Surrogate-model predictions

aluminum nitride, Ca_Al–Cl_N complex by ML-estimated hybrid DFT (HSE06) => binding energy (positive if they attract) (Ca_Al(0) + Cl_N(+2) → Ca_Al–Cl_N(+2)) 0.64 eV
polar orthorhombic hafnium oxide (space group Pca21, No. 29), Be_Hf–Si_Hf complex by ML-predicted hybrid DFT (HSE06) (remark: shallow levels aren't counted) => transition level above valence band (+1/0) 0.94 eV
4H-silicon carbide, Mg_C–Co_i complex by surrogate hybrid DFT (HSE06) (remark: shallow levels aren't counted) => transition level above valence band (0/-1) 1.98 eV
beta-gallium oxide, Li_Ga–Fe_i complex by estimated hybrid DFT (HSE06) (remark: shallow levels aren't counted) => transition level above valence band (0/-1) 3.24 eV